# Learned estimates of DFT results for materials that may not exist (not simulated directly)

[ML-DFT-r2SCAN] Sr2BSn [P21/m]: bare plasma frequency ωpl = 2.27 eV
[ML-r2SCAN+rVV10] EuRbS2 [R-3m]: bare plasma frequency ωpl = 1.14 eV
[ML-DFT-r2SCAN] TaScMg2Ag4 [R-3m]: bare plasma frequency ωpl = 4.31 eV
[ML-DFT-r2SCAN] MgZn10Ni3H6Pt14 [P4mm]: bare plasma frequency ωpl = 4.78 eV
[ML-DFT-r2SCAN] Cu6SiGe [P21/m]: bare plasma frequency ωpl = 6.68 eV
[ML-DFT-r2SCAN] Fe11MnLaGe2 [I41/amd]: bare plasma frequency ωpl = 2.58 eV
[ML-DFT-r2SCAN] IrPt5 [P-62m]: bare plasma frequency ωpl = 5.98 eV
[ML-DFT-r2SCAN] FeHf6Sb [Pm-3]: bare plasma frequency ωpl = 2.57 eV
[ML-DFT-r2SCAN] Ru6GaZnMn4 [P-6]: bare plasma frequency ωpl = 2.94 eV
[ML-r2SCAN+rVV10] OsRhYS5 [P63mc]: bare plasma frequency ωpl = 1.19 eV
[ML-DFT-r2SCAN] AuCuIrMg3Y3 [P-6]: bare plasma frequency ωpl = 3.49 eV
[ML-DFT-r2SCAN] AgCu4Se [P21/m]: bare plasma frequency ωpl = 4.14 eV